Machine-learning estimates, not calculations

Compound; Functional; Work of separation [J/m²]
R-3m Bi2Se3(0001) on Immm Sr2PdO3(001); ML-predicted r2SCAN+rVV10; 0.5